Crystal  Symmetry  Case  Functional  Remark  Result
PrN  P63/mmc  -  ML-r2SCAN  -  ε_inf 9
F3 Ga1 H2 O1  P21/c, #14  -  ML-r2SCAN+rVV10  -  modulus of rigidity (G) 34 GPa
Ni2GaSbO6  P21/m  -  ML-r2SCAN+U  -  electron effective mass m* 0.3 m0
barium gold bismuth arsenide (Ba2Au2BiAs)  P-6m2, #187  -  ML-r2SCAN+rVV10  -  estimated energy band gap 0.0 eV
Co2 Se2 Te3 Y4  C2/m, #12  -  ML-HSE06  -  estimated energy band gap 0.4 eV
PbZr0.5Hf0.5O3/Sr0.5Pb0.5Hf0.5Ti0.5O3 interface on La0.5Y0.5Al0.5Lu0.5O3(001)  -  -  an ML model of a dielectric-dependent hybrid + spin-orbit coupling  this method failed a lab check  conduction band offset ΔEc (positive if lower in PbZr0.5Hf0.5O3) 0.3 eV
YMg(100) contact on Si2N2O(010)  -  -  ML-r2SCAN+rVV10 with HSE06 band edges  this method failed a lab check  n-type Schottky barrier height 3.0 eV
Ni1 O7 S2  P21, #4  (001) surface plane  ML-r2SCAN  -  ionisation energy 8.8 eV
vanadium cobalt gallium antimonide (V2Co2GaSb)  Pmc21, #26  -  ML-r2SCAN+rVV10  -  estimated energy band gap 0.0 eV
In0.5625Al0.25Ga0.1875As/InGaP (93.75% In) interface on GaAs0.25Sb0.75(001)  -  -  ML-HSE06 + spin-orbit coupling  this method failed a lab check  valence band offset ΔEv (positive if lower in In0.9375Ga0.0625P) 0.2 eV
SrNiIr  Imma  -  ML-r2SCAN  -  ρ(300 K) 35 micro-ohm cm
NpCuOTe  P4/nmm  neutral Cu vacancy, Cu-rich  ML-r2SCAN  -  formation energy -0.3 eV